1. YPt4Ga2Ge [R-3m, no. 166]: ML-r²SCAN ρλ 14.3 ×10⁻¹⁶ Ω m²
2. W2Ru3Sn [P6_3/mmc, no. 194]: ML-r²SCAN ρλ 11.7 ×10⁻¹⁶ Ω m²